crystal	symmetry	method	remark	highest optical phonon frequency at Γ [cm^-1]
LaTbGa3RhAu	P1	ML-DFT-r2SCAN	without LO-TO splitting	220